Estimates for ideal, clean interfaces

Formula	Theory	Remark	Work of separation [J m-2]
Y(0001) on HfGeO4(112) (scheelite structure)	ML-estimated r2SCAN+rVV10	this method failed a lab check: a work of adhesion's change between two substrates	3.31
Pm-3m MgAu(110) on F-43m CdTe(110)	ML-estimated r2SCAN+rVV10	this method failed a lab check: work of separation	0.9
P6/mmm NbAu2(10-11) on C2/c LaNbO4(110)	ML-estimated r2SCAN+rVV10	this method failed a lab check: work of separation	1.17
AgMg(110) on TaN-ended Ta2N(11−21) (ε-Fe2N structure)	ML-estimated r2SCAN+rVV10	this method has passed no lab check, and failed one on pairs that react	2.31
FeAl<sub>6</sub>(001) [Cmcm] on top of CoPt(100) [P4/mmm]	ML-estimated r2SCAN+rVV10	-	4.57
Zr<sub>3</sub>Si(110) [P4<sub>2</sub>/n] on top of Co<sub>2</sub>MnSi(110) [Fm-3m]	ML-estimated r2SCAN+rVV10	-	3.76
P63/mmc Ti2GaC(0001) on P63/mmc LiO(0001)	ML-estimated r2SCAN+rVV10	this method failed a lab check: work of separation	10.85
CoAl(110) in contact with β-gallia-type Ga<sub>2</sub>O<sub>3</sub>(100)	ML-estimated r2SCAN+rVV10	this method failed a lab check: a work of adhesion's change between two substrates	0.87
Ni<sub>3</sub>Sn<sub>4</sub>(001) [C2/m] on top of CsPbCl<sub>3</sub>(100) [Pm-3m]	ML-estimated r2SCAN+rVV10	this method failed a lab check: work of separation	0.56
YSi<sub>2</sub>(10-11) [P6/mmm] on top of Fe<sub>2</sub>B(001) [I4/mcm]	ML-estimated r2SCAN+rVV10	-	3.35
HgPo(100) [Fm-3m] on top of Cu<sub>15</sub>Si<sub>4</sub>(100) [I-43d]	ML-estimated r2SCAN+rVV10	-	1.64
As<sub>2</sub>S<sub>3</sub>(010) [P2<sub>1</sub>/c] on top of PbS(110) [Fm-3m]	ML-estimated r2SCAN+rVV10	-	0.39
Bi(01-12) [R-3m] on top of BaH<sub>2</sub>(100) [Pnma]	ML-estimated r2SCAN+rVV10	this method failed a lab check: work of separation	0.61
IrSi(011) [Pnma] on top of MgS(100) [Fm-3m]	ML-estimated r2SCAN+rVV10	this method failed a lab check: work of separation	0.97
P-3m1 PtSe2(0001) on Fddd TiSi2(010)	ML-estimated r2SCAN+rVV10	-	0.87
Ga(010) in contact with KTaO<sub>3</sub>(110)	ML-estimated r2SCAN+rVV10	this method failed a lab check: a work of adhesion's change between two substrates	0.76
ZnAl<sub>2</sub>Se<sub>4</sub>(100) [I-4] on top of CdP<sub>2</sub>(100) [Pna2<sub>1</sub>]	ML-estimated r2SCAN+rVV10	-	0.28
Ta<sub>2</sub>B(001) [I4/mcm] on top of NbAu<sub>2</sub>(11-20) [P6/mmm]	ML-estimated r2SCAN+rVV10	-	4.55
CuAl(001) [C2/m] on top of LaSe(100) [Fm-3m]	ML-estimated r2SCAN+rVV10	-	1.64
TaB<sub>2</sub>(10-11) [P6/mmm] on top of HoTl(110) [Pm-3m]	ML-estimated r2SCAN+rVV10	-	2.47
Cmc21 Ag2GeS3(100) on R-3m SrZrN2(10-14)	ML-estimated r2SCAN+rVV10	-	0.87
LaZn<sub>5</sub>(10-10) [P6/mmm] on top of TiTe<sub>2</sub>(0001) [P-3m1]	ML-estimated r2SCAN+rVV10	-	1.41
KNbO<sub>3</sub>(010) [Amm2] on top of PbI<sub>2</sub>(0001) [P6<sub>3</sub>mc] [4H polytype]	ML-estimated r2SCAN+rVV10	-	0.28
I41/amd MoB(001) on P63/mmc Ti3SiC2(0001)	ML-estimated r2SCAN+rVV10	-	5.24
W<sub>2</sub>C(010) [Pbcn] on top of SrMnO<sub>3</sub>(111) [Pm-3m]	ML-estimated r2SCAN+rVV10	this method failed a lab check: work of separation	3.49
Zr(0001) in contact with Al-terminated AlB<sub>2</sub>(0001)	ML-estimated r2SCAN+rVV10	this method has passed no lab check, and failed one on pairs that react	3.77
Co<sub>2</sub>FeAl(110) [Fm-3m] on top of Co<sub>3</sub>O<sub>4</sub>(110) [Fd-3m]	ML-estimated r2SCAN+rVV10	this method failed a lab check: work of separation	2.46
Hf<sub>3</sub>Al<sub>3</sub>C<sub>5</sub>(0001) [P6<sub>3</sub>/mmc] on top of MgPSe<sub>3</sub>(0001) [R-3]	ML-estimated r2SCAN+rVV10	this method failed a lab check: work of separation	1.89
ZrSi<sub>2</sub>(010) [Cmcm] on top of LaMg(110) [Pm-3m]	ML-estimated r2SCAN+rVV10	-	2.85
Be(0001) in contact with corundum-type Ga<sub>2</sub>O<sub>3</sub>(11−20)	ML-estimated r2SCAN+rVV10	this method failed a lab check: a work of adhesion's change between two substrates	2.26
NbB<sub>2</sub>(11-20) [P6/mmm] on top of Ru<sub>5</sub>Si<sub>3</sub>(010) [Pbam]	ML-estimated r2SCAN+rVV10	-	4.23
Na<sub>3</sub>OCl(100) [Pm-3m] on top of CoF<sub>2</sub>(100) [P4<sub>2</sub>/mnm]	ML-estimated r2SCAN+rVV10	-	1.43